These calculated values have been blurred a little, so none is exact.

Property: pairing energy (isolated defects minus complex) for (Mn_Ga–v_Ga)^+2 formed from Mn_Ga^+1 + v_Ga^+1; system: a missing gallium atom neighboring a manganese substitutional on gallium in wurtzite GaN; approximate r²SCAN value: 0.7 eV.
In approximate HSE, the pairing energy (isolated defects minus complex) for p-type limit, EF = Ev associated with a missing boron atom neighboring a sulfur substitutional on nitrogen in cubic BN is 1.94 eV.
If you need the pairing energy (isolated defects minus complex) for (Ga_In–Hf_In)^+1 formed from Ga_In^0 + Hf_In^+1 for a hafnium substitutional on indium neighboring a gallium substitutional on indium in cubic In2O3, approximate PBE0 gives 0.47 eV.
The approximate PBE0 prediction for the pairing energy (isolated defects minus complex) for (Mg_Al–N_O)^+2 formed from Mg_Al^0 + N_O^+2 of Mg on Al's site next to N on O's site in theta-Al2O3 (C2/m) is 1.16 eV.
